Estimated by a model fitted to DFT

Formula, Symmetry, Case, Functional, Remark, Result
monoclinic HfO2, P21/c, Na on Hf's site next to a vacancy of Hf, ML-predicted HSE06, -, neutral binding energy 1.56 eV
3C-SiC, F-43m, ruthenium in place of one carbon atom beside nitrogen at a carbon site, ML-HSE06, -, E_B (neutral) 0.39 eV
zirconia (ZrO2), "P2_1/c, #14", "migration of the vanadium interstitial, monoclinic, +3 charge state", ML-predicted r2SCAN, -, migration barrier 2.31 eV
diamond cubic Si, -, single Si interstitial with a single Li interstitial as its nearest neighbour, ML-predicted HSE06, shallow levels aren't counted, ε(0/-1) measured down from the conduction band edge 0.26 eV